Neither calculated nor measured, every value below is a machine-learned model's estimate of what the named method would find. Some random noise has been added.

For an extra B atom between lattice sites sitting between the lutetium monosilicide (CrB type) film and the SiGe(001) surface (remark: an idealized interface), surrogate DFT (r2SCAN) gives the dopant segregation energy as -3.46 eV.
In the surrogate r2SCAN+rVV10 description of indium(101) deposited over 1.3e15 atoms/cm² of S on polar orthorhombic hafnia-type zirconia(210) (remark: this method failed a lab check: a work of adhesion's change between two substrates), the relaxed interfacial work of separation is 0.7 J/m2.
In the surrogate hybrid DFT (HSE06) description of the Au_Si–Sr_Si complex in zincblende Si₀.₅Ge₀.₅ (F4̄3m, No. 216, an ordered alloy), the complex binding energy (neutral pair from neutral constituents, > 0 is attractive) is 0.9 eV.
Based on surrogate DFT (r2SCAN), the energy of segregation (dopant at the optimal interface site minus dopant in the semiconductor) for a single Co interstitial placed at the hafnium (hcp)-on-silicon(001) interface (remark: an idealized interface) is estimated at -2.4 eV.
Note on the strontium(111)/Ta-terminated ditantalum nitride (10-11) junction incorporating a sheet density of 1.0e15 O atoms per cm² (remark: this method has passed no lab check, and failed one on pairs that react): relaxed separation work with surrogate r2SCAN+rVV10 is 2.8 J/m2.
For the Zn_Si substitutional defect at the junction of platinum monogermanide and silicon(001) (remark: an idealized interface), the best-site segregation energy expected from surrogate DFT (r2SCAN) is about -2.0 eV.
The surrogate hybrid DFT (HSE06) result for the binding energy (positive if they attract) (between neutral defects) of C_{N}-W_{i} in zinc-blende boron nitride is 4.9 eV.
Turning to a layer of titanium nitride (001) on a substrate of polar orthorhombic hafnia-type zirconia(210) with Cr impurities at 7.8e14 cm⁻² sandwiched between them (remark: not checked against measurements), the surrogate DFT (r2SCAN) work of separation (relaxed, with the impurity staying on whichever surface gives the lower energy) amounts to 1.5 J/m2.
Evaluating the film-substrate work of separation (including relaxation, with the impurity remaining on the surface where it is more stable) for molybdenum(110) bonded to lanthanum aluminate (10-14) with 9.9e14 O atoms per square centimetre in between (remark: not checked against measurements) with surrogate DFT (r2SCAN) gives about 1.4 J/m2.
With surrogate hybrid DFT (HSE06), the total association energy (energy released when the vacancy and all dopants come together, all species neutral) for a cluster of one Al and three C substituted next to a vacancy in diamond-cubic germanium is about 0.6 eV.
With the surrogate r2SCAN+rVV10 functional, the relaxed adhesion energy (work per area to split the interface, minimized over which surface keeps the impurity) for the antimony(0001)/titanium monosilicide (210) junction incorporating 4.1 atoms of Cr per square nanometre (remark: this method has passed no lab check, and failed one on pairs that react) works out to about 1.6 J/m2.
[surrogate DFT (r2SCAN)] The relaxed separation energy per unit area for the thallium(0001)-on-niobium monoboride (111) interface carrying 4.9e14 atoms/cm² of N (remark: not checked against measurements) is 0.82 J/m2.
Method: surrogate r2SCAN+rVV10; property: work of separation after relaxation; structure: a film of magnesium(0001) on lithium fluoride (110) with an amount of N equivalent to 1/3 ML at the interface (remark: this method failed a lab check: a work of adhesion's change between two substrates); value: about 1.01 J/m2.
Surrogate DFT (r2SCAN) relaxed interfacial work of separation for the tantalum(110)/zirconium nitride (001) stack with Cr at 6.7 atoms per nm² between the layers (remark: not checked against measurements): 3.45 J/m2.
